Neural-network predictions for materials that may not exist (not calculations)

With ML-r²SCAN with HSE06 band edges, we obtain for vanadium replacing Mg in orthorhombic Cu2MgGeSe2S2 (Fmm2, no. 42) (remark: further charges may be stable) an acceptor ionization energy (0/-1) of 1.83 eV. Calculations on N on S's site in GeS2 (I-42d) with ML-HSE06 (remark: further charges may be stable) yield an acceptor ionization energy (0/-1) of 1.17 eV. Calculations on a C_N center in orthorhombic LaMg2NbN4 (Pmn21, no. 31) with ML-r²SCAN with HSE06 band edges (remark: further charges may be stable) yield an acceptor ionization energy (0/-1) of 1.47 eV. Calculations on a V_S center in hexagonal ordered B2Se1.5S1.5 (P-62c, no. 190) with ML-DD-RSH-CAM (remark: further charges may be stable) yield an acceptor ionization energy (0/-1) of 2.52 eV. With ML-HSE06, we obtain for a V_Li center in monoclinic Li2MgSiS2Se2 (C2, no. 5) (remark: further charges may be stable) an acceptor ionization energy (0/-1) of 0.76 eV. With ML-DD-RSH-CAM, we obtain for K on Ba's site in BaCO3 (Pnma) (remark: further charges may be stable) an acceptor ionization energy (0/-1) of 2.25 eV. With ML-HSE06, we obtain for a Sn_In center in rhombohedral ordered InAs0.5P0.5 (R3m, no. 160) (remark: further charges may be stable) an acceptor ionization energy (0/-1) of 1.28 eV. With ML-r²SCAN with HSE06 band edges, we obtain for N on O's site in Nd2O3 (P-3m1) (remark: further charges may be stable; 4f levels left out) an acceptor ionization energy (0/-1) of 2.09 eV. With ML-r²SCAN with HSE06 band edges, we obtain for Ni on Zn's site in ZnSnN2 (I-42d) (remark: further charges may be stable) an acceptor ionization energy (0/-1) of 1.63 eV. Calculations on a N_S center in hexagonal GaS (P-6m2, no. 187) with ML-HSE06 (remark: further charges may be stable) yield an acceptor ionization energy (0/-1) of 0.54 eV. Calculations on W on Ta's site in Ca2YTaO6 (P21/c) with ML-r²SCAN with HSE06 band edges (remark: further charges may be stable) yield an acceptor ionization energy (0/-1) of 4.59 eV. With ML-HSE06, we obtain for an Al_Zn center in orthorhombic Cs2ZnSi (Cmcm, no. 63) (remark: further charges may be stable) an acceptor ionization energy (0/-1) of 0.99 eV. With ML-HSE06, we obtain for a Sc_Ge center in monoclinic Sc2Ge2O7 (P21/c, no. 14) (remark: further charges may be stable) an acceptor ionization energy (0/-1) of 1.32 eV. With ML-r²SCAN with HSE06 band edges, we obtain for a Co_Zn center in orthorhombic Sr2ZnS3 (Pnma, no. 62) (remark: further charges may be stable) an acceptor ionization energy (0/-1) of 2.53 eV. Calculations on N on O's site in MgZn3O4 (Pmn21) with ML-r²SCAN with HSE06 band edges (remark: further charges may be stable) yield an acceptor ionization energy (0/-1) of 1.98 eV. Calculations on a Ni_B center in monoclinic Ga7BN8 (Cm, no. 8) with ML-r²SCAN with HSE06 band edges (remark: further charges may be stable) yield an acceptor ionization energy (0/-1) of 1.86 eV. With ML-DD-RSH-CAM, we obtain for Pd on Ta's site in Li3TaO4 (C2/c) (remark: further charges may be stable) an acceptor ionization energy (0/-1) of 3.02 eV. Calculations on a Ni_Be center in tetragonal BeCN2 (I-4m2, no. 119) with ML-r²SCAN with HSE06 band edges (remark: further charges may be stable) yield an acceptor ionization energy (0/-1) of 2.97 eV. With ML-r²SCAN, we obtain for a Mg_Al center in rhombohedral Al2O3 (R-3c, no. 167) (remark: further charges may be stable) an acceptor ionization energy (0/-1) of 1.26 eV. With ML-r²SCAN with HSE06 band edges, we obtain for a Mo_Re center in trigonal PbRe2O8 (P31m, no. 157) (remark: further charges may be stable) an acceptor ionization energy (0/-1) of 1.53 eV. With ML-r²SCAN+rVV10 with HSE06 band edges, we obtain for a Cr_Mo center in hexagonal MoTe2 (P63/mmc, no. 194) (remark: further charges may be stable) an acceptor ionization energy (0/-1) of 0.75 eV. With ML-r²SCAN with HSE06 band edges, we obtain for an O_P center in cubic AlP (F-43m, no. 216) (remark: further charges may be stable) an acceptor ionization energy (0/-1) of 2.03 eV. With ML-r²SCAN+rVV10 with HSE06 band edges, we obtain for a V_P center in orthorhombic NaPS (Pnma, no. 62) (remark: further charges may be stable) an acceptor ionization energy (0/-1) of 1.24 eV. With ML-HSE06, we obtain for a Li_Sr center in monoclinic SrMg3SiN4 (Cm, no. 8) (remark: further charges may be stable) an acceptor ionization energy (0/-1) of 0.42 eV.